Machine-learning estimates, not calculations

P6_3/mmc Dy (10-10)/I4_1/amd TiO2 (112) junction | estimated r²SCAN+rVV10 (remark: this method failed a lab check: work of separation) | work per unit area to separate the interface into two free surfaces: 2.71 J m⁻²